Surrogate-model predictions

ML-estimated HSE06 predicts that C on As's site next to interstitial C in In0.5Ga0.5As, with In and Ga in alternate (001) planes (the real alloy is mostly random) has an equilibrium binding energy at mid-gap of 1.9 eV.
ML-estimated HSE06 gives a complex of a P_O substitution and an extra, interstitial Cu atom in rock-salt MgO a binding energy for all-neutral constituents of 4.5 eV.
estimated HSE06 gives the K interstitial immediately neighbouring one Ba atom in place of a host Y atom in cubic Y2O3 (space group Ia-3) a binding energy for Ba_Y(-1) + K_i(+1) → Ba_Y–K_i(0) of 0.39 eV.
ML-estimated HSE06 predicts that a nearest-neighbor pair of interstitial oxygen and an extra, interstitial copper atom in β-Ga2O3 (space group C2/m) has a fixed-charge binding energy (q = -1) of 1.46 eV.
ML-HSE06 hybrid DFT gives aluminum incorporated on the hafnium sublattice adjacent to a vanadium interstitial defect in tetragonal HfSiO4 (space group I41/amd, tetragonal) a complex binding energy (energy cost of separating the pair) for Al_{Hf}¹⁻ + vanadium_{i}²⁺ -> (Al_{Hf}–vanadium_{i})¹⁺ of 1.85 eV.
estimated HSE06 gives C on Se's site next to F on Se's site in zinc-blende ZnSe (space group F-43m) a binding energy of the pair in charge state +1 of 0.33 eV.
ML-estimated HSE06 predicts that a complex of Si substituting for In and substitutional Sn on the Zn site at nearest-neighbour separation in crystalline InGaZnO4, with Ga and Zn ordered in rows has a binding energy evaluated at mid-gap of -0.4 eV.
ML-predicted HSE06 gives the Sc_Ga-Sn_Ga pair in zinc-blende GaAs a complex binding energy, Sc_Ga(0) + Sn_Ga(+1) → Sc_Ga–Sn_Ga(+1) of 0 eV.
ML-HSE06 gives the In_Ge-W_Ge complex in quartz-type GeO2 a binding energy when E_F lies at the conduction band's bottom of 0.24 eV.
ML-HSE06 gives a nearest-neighbor pair of interstitial Be and a missing Ga atom in hexagonal GaN a defect-pair binding energy for v_Ga(-1) + Be_i(+2) → v_Ga–Be_i(+1) of 3.5 eV.
ML-HSE06 predicts that P occupying one N site as a nearest neighbour of In substituting for B in BN (space group F-43m) has a stabilization energy of the pair in In_B(+1) + P_N(+2) → In_B–P_N(+3) of 0.97 eV.
ML-predicted HSE06 predicts that substitutional tin on the lanthanum sublattice beside an In_Al substitution in rhombohedral LaAlO3 (space group R-3c) has a binding energy of the +2 complex of 0.21 eV.
ML-predicted HSE06 gives a complex of a single In atom replacing Zr and F at an interstitial site at nearest-neighbour separation in monoclinic ZrO2 (space group P21/c) an energy gain upon In_Zr(0) + F_i(0) → In_Zr–F_i(0) of 1.46 eV.
ML-HSE06 predicts that Mg occupying one Ga site and Li at an interstitial site on neighbouring sites in zinc-blende GaP has a binding energy (Fermi level at mid-gap) of 0.47 eV.
ML-estimated HSE06 predicts that lutetium at a zinc site next to the zinc vacancy in wurtzite ZnO (space group P63mc) has a neutral-state association energy of 2.7 eV.
ML-estimated HSE06 predicts that a complex of a single Ni interstitial and one As atom in place of a host Ge atom at nearest-neighbour separation in Ge-I has a binding energy in the neutral charge state of -0.01 eV.
surrogate HSE06 gives the 1NN complex of substitutional Ge on the Si site with S substituting for C in 3C-SiC a fixed-charge binding energy for Ge_Si(0) + S_C(+2) → Ge_Si–S_C(+2) of -0.09 eV.
ML-HSE06 predicts that one Mg atom in place of a host Sc atom and an interstitial K atom side by side in bixbyite Sc2O3 has a pair binding energy (Mg_Sc(-1) + K_i(+1) → Mg_Sc–K_i(0)) of 0.63 eV.
ML-HSE06 gives the nearest-neighbour pair of Al substituting for Hf and an extra N atom between lattice sites in polar orthorhombic HfO2 a complex binding energy with E_F at the conduction band's bottom of 0.13 eV.
ML-estimated HSE06 predicts that substitutional S on the N site immediately neighbouring one Sb atom in place of a host Al atom in w-AlN has a binding energy (Fermi level at the conduction band's bottom) of 1.58 eV.
ML-predicted HSE06 gives Sn on the W sublattice and S occupying one Se site on neighbouring sites in 2H-WSe2 (space group P63/mmc) an association energy for S_Se(0) + Sn_W(0) → S_Se–Sn_W(0) of 0.05 eV.
estimated HSE06 gives Ca on B's site next to Re on B's site in zinc-blende BAs a binding energy when E_F lies at the conduction band's bottom of 0.25 eV.
ML-predicted HSE06 predicts that a nearest-neighbor pair of substitutional Sn on the In sublattice and Re substituting for In in bixbyite In2O3 has a binding energy (Fermi level at mid-gap) of -0.99 eV.
ML-estimated HSE06 predicts that a complex of F at a Si site and a H atom at an interstitial site in zinc-blende SiGe (an ordered alloy) has a binding energy (positive if they attract) (F_Si(0) + H_i(-1) → F_Si–H_i(-1)) of 1.56 eV.
surrogate HSE06 gives the P_N-Zr_Si pair in beta-Si3N4 an energy lowering upon pairing, P_N(0) + Zr_Si(0) → P_N–Zr_Si(0) of -0.17 eV.
ML-predicted HSE06 predicts that molybdenum on the tin site beside arsenic replacing a tin atom in α-SnO (space group P4/nmm) has an energy lowering upon pairing, As_Sn(-1) + Mo_Sn(+1) → As_Sn–Mo_Sn(0) of 0.48 eV.
ML-HSE06 predicts that Zn at a site normally held by Ti next to Lu at a site normally held by Ti in rutile TiO2 has a stabilization energy of the pair in Lu_Ti(0) + Zn_Ti(0) → Lu_Ti–Zn_Ti(0) of 0.55 eV.
estimated HSE06 predicts that F on O's site next to interstitial Li in α-quartz SiO2 has a neutral binding energy of 4.28 eV.
ML-estimated HSE06 predicts that an extra Be atom between lattice sites in the first coordination shell of a single O interstitial in Hf0.5Zr0.5O2 in hafnia's polar orthorhombic form, with Hf and Zr in alternate (001) planes has a pair binding energy for a Fermi level at the conduction band's bottom of 0.14 eV.
ML-HSE06 predicts that the 1NN complex of the V_La defect with Mn occupying one La site in hexagonal La2O3 has a binding energy of the pair in charge state -5 of -0.46 eV.
ML-estimated HSE06 gives a B_Zr substitution next to substitutional Ga on the Si sublattice in zircon, ZrSiO4 a binding energy for E_F pinned at mid-gap of 0.13 eV.
ML-estimated HSE06 predicts that Cd in place of one Al atom next to a Zn_Al substitution in α-Al2O3 has a binding energy (positive if they attract) (Cd_Al(+1) + Zn_Al(+1) → Cd_Al–Zn_Al(+2)) of -0.11 eV.